| Formula | Symmetry | Theory | Predicted band-gap energy [eV] |
|---|---|---|---|
| Mg30InAlO32 | P4/mmm | ML-r2SCAN+U | 2.15 |